Q: What does ML-DFT (r2SCAN) give for a neutral gallium vacancy (V_Ga) in GaAl₅Nb₂SiO₁₄ (P3c1, no. 158) (Ga-rich conditions)?
A: The energy of formation is 0.78 eV.

Task: estimate the ML-HSE06+D3 result for a neutral selenium vacancy (V_Se) in WSe₂ (P6₃/mmc, no. 194) (Se-rich conditions).
Answer: energy of formation 3.22 eV

Q: What does ML-r2SCAN+rVV10 give for a neutral gallium vacancy (V_Ga) in Au₂Sn₁₀Ga₃Sr₂Ba₃ (Pm, no. 6) (Ga-rich conditions)?
A: The energy of formation is 0.72 eV.

Q: What does ML-DFT (r2SCAN) give for a neutral yttrium vacancy (V_Y) in CaLa₂Y₂Sb₂Rh₆ (Cmcm, no. 63) (Y-rich conditions)?
A: The energy of formation is 3.71 eV.

Q: What does ML-DFT (r2SCAN) give for a neutral arsenic vacancy (V_As) in CuTlAsO₄ (C2/c, no. 15) (As-rich conditions)?
A: The energy of formation is 7.40 eV.

Q: What does ML-DFT (r2SCAN) give for a neutral sulfur vacancy (V_S) in ZnSO₄ (P2/c, no. 13) (S-rich conditions)?
A: The energy of formation is 8.47 eV.

Q: What does ML-r2SCAN+rVV10 give for a neutral Mo vacancy in Y6MoSb2 (P-62m) (Mo-rich)?
A: The energy of formation is 1.02 eV.

Task: estimate the ML-DFT (r2SCAN) result for a neutral oxygen vacancy (V_O) in NbTaK₆O₈ (R3̄, no. 148) (O-rich conditions).
Answer: energy of formation 5.96 eV